Machine-learning estimates, not calculations

[estimated r2SCAN+rVV10] FePt (101) grown on TmTl (111): work of separation (WoS) = 3.1 J/m2
[estimated r2SCAN+rVV10] Ba2Nb5O9 (001) grown on Ir3Ge7 (100): work of separation (WoS) = 1.4 J/m2
[estimated r2SCAN+rVV10] TiSi (110) grown on HfSiS (001): work of separation (WoS) = 0.8 J/m2
[estimated r2SCAN+rVV10] Ho (10-10) grown on GaO2H (100) (remark: this method failed a lab check: work of separation): work of separation (WoS) = 2.5 J/m2
[estimated r2SCAN+rVV10] Ti (0001) grown on NdZn (100): work of separation (WoS) = 3.1 J/m2
[estimated r2SCAN+rVV10] Pnma ZrPtGe(001) on P6/mmm AlB2(0001): work of separation (WoS) = 3.6 J/m2
[estimated r2SCAN+rVV10] Nb (110) grown on CaTi2O4 (010): work of separation (WoS) = 2.8 J/m2
[estimated r2SCAN+rVV10] Fm-3m Rh(111) on P42/mnm CrO2(101): work of separation (WoS) = 2.4 J/m2
[estimated r2SCAN+rVV10] PtIn2 (111) grown on LaRu2 (100): work of separation (WoS) = 2.3 J/m2
[estimated r2SCAN+rVV10] Zn (0001) on a fluorite-structured NiSi2 (111) substrate (remark: this method has passed no lab check, and failed one on pairs that react): interfacial cleavage energy = 1.6 J/m2
[estimated r2SCAN+rVV10] trigonal SiO2 (10-11) grown on NaHF2 (01-12): work of separation (WoS) = 1.7 J/m2
[estimated r2SCAN+rVV10] CaO (100) grown on RbI (100): work of separation (WoS) = 0.3 J/m2
[estimated r2SCAN+rVV10] ZrGe2 (010) grown on BaSrTi2O6 (110) [perovskite (100)] (remark: this method failed a lab check: work of separation): work of separation (WoS) = 2.7 J/m2
[estimated r2SCAN+rVV10] tetragonal HfO2 (100) grown on SnSe (010) (Cmcm): work of separation (WoS) = 0.7 J/m2
[estimated r2SCAN+rVV10] Cu(111) on IrSi(011) (MnP structure) (remark: this method has passed no lab check, and failed one on pairs that react): interfacial cleavage energy = 3.2 J/m2
[estimated r2SCAN+rVV10] bcc W (100) grown on ZnO (10-10) (remark: this method failed a lab check: work of separation): work of separation (WoS) = 2.7 J/m2
[estimated r2SCAN+rVV10] Ga(010) on Y-ended YB2(11−21) (aluminium diboride structure) (remark: this method has passed no lab check, and failed one on pairs that react): interfacial cleavage energy = 2.2 J/m2
[estimated r2SCAN+rVV10] CuZn (110) on a rock salt-structured VC (110) substrate (remark: this method has passed no lab check, and failed one on pairs that react): interfacial cleavage energy = 3.4 J/m2
[estimated r2SCAN+rVV10] MoP (10-11) grown on hexagonal MoS2 (0001) (remark: this method failed a lab check: work of separation): work of separation (WoS) = 1 J/m2
[estimated r2SCAN+rVV10] YH2 (110) grown on RbIO3 (11-20) (remark: this method failed a lab check: work of separation): work of separation (WoS) = 2.4 J/m2
[estimated r2SCAN+rVV10] Ta3AlC2 (0001) grown on Cu2O (111) (remark: this method failed a lab check: work of separation): work of separation (WoS) = 3.7 J/m2
[estimated r2SCAN+rVV10] monoclinic MoO2 (010) grown on Ag (100): work of separation (WoS) = 0.9 J/m2
[estimated r2SCAN+rVV10] ZrMo2 (110) grown on LiI (110) (remark: this method failed a lab check: work of separation): work of separation (WoS) = 1 J/m2
[estimated r2SCAN+rVV10] hexagonal Co (0001) grown on LaSn3 (111): work of separation (WoS) = 2.8 J/m2